Please note that all values here are machine-learned estimates of the indicated method's results, not actual calculations or measurements. Some random noise has been added.

The short answer is that the estimated r2SCAN segregation energy (final minus initial energy as the dopant leaves the semiconductor interior for the best interface site) for Ta at an interstitial site at the plane of contact between Zr3Ga2 and Si(001) (remark: an idealized interface) is about -1.5 eV.
Next is a film of Pt(001) on monoclinic tungsten trioxide-type WO3(010) with 1/4 ML of O at the interface (remark: this method failed a lab check: a work of adhesion's change between two substrates), where estimated r2SCAN+rVV10 puts the relaxed work of separation (cost per unit area of detaching the film, with the impurity on the more favourable face) at 0.55 J/m2.
Estimated r2SCAN relaxed adhesion energy (work per area to split the interface, minimized over which surface keeps the impurity) for the interface between Ru(0001) and RuO2(110) (rutile structure) containing N impurities at 3.4e14 cm⁻² (remark: not checked against measurements): 1.0 J/m2.
With exchange and correlation described by estimated HSE06, the pair dissociation energy (energy needed to split the neutral pair into isolated neutral defects) for the first-neighbour pair formed by a single Sb atom replacing C and Zn at an interstitial site in 4H-SiC is 0.4 eV.
The estimated r2SCAN+rVV10 result for the impurity-modified work of separation of the interface between Na(110) and TiSi2(001) (C54 structure) containing 7.1 O atoms per square nanometre (remark: this method has passed no lab check, and failed one on pairs that react) is about 1.4 J/m².
We consider the Li-on-Si substitution and substitutional Zr on neighbouring sites in Si, for which the estimated HSE06 neutral-pair binding energy (positive when the pair is more stable than its separate neutral parts) is 2.8 eV.
Our estimated HSE06 estimate of the defect binding energy (pair and separate parts all uncharged, positive means bound) for a vacancy on the O sublattice and an extra Na atom between lattice sites in adjacent positions in the orthorhombic Si2N2O lattice is about 2.4 eV.
Estimated HSE06 predicts the interstitial-to-cluster binding energy for the defect in Si made by adding a single N interstitial to a vacancy with one Ge on neighbouring lattice sites (remark: all defects neutral) to be 4.5 eV.
The entry for a single O interstitial directly beside the W_i defect in zinc-blende GaP records the estimated HSE06 pair stabilization energy (energy saved by combining two neutral defects into a neutral complex) as about 1.21 eV.
The estimated HSE06 result for the defect-pair binding energy of one Zr atom in place of a host Ga atom directly beside Cl substituting for P in GaP (F-43m) (remark: all defects neutral) is 0.83 eV.
In the case of a complex of one Br atom in place of a host S atom and an extra Ag atom between lattice sites at nearest-neighbour separation in zinc-blende ZnS, the pair dissociation energy (energy needed to split the neutral pair into isolated neutral defects) from estimated HSE06 is 0.4 eV.
